Estimated by a model fitted to DFT

Pm-3m TbHg(100) on I4/mmm TiH2(101) was studied in estimated r2SCAN+rVV10, where its ideal work of separation equals 2.3 J m-2. Within estimated r2SCAN+rVV10, the Pm3̄m ZrRu (110)/Fm3̄m Na₂S (111) interface (remark: this method failed a lab check: work of separation) is found to have an ideal work of separation of 0.67 J m-2.